CdRuIr in I4mm was studied in ML-DFT-r2SCAN, where its largest sphere-integrated spin magnetic moment equals 0.58 Bohr magnetons.

Cu2CrCl3F in Cmmm was studied in ML-r2SCAN+U+rVV10, where its largest sphere-integrated spin magnetic moment equals 3.24 Bohr magnetons.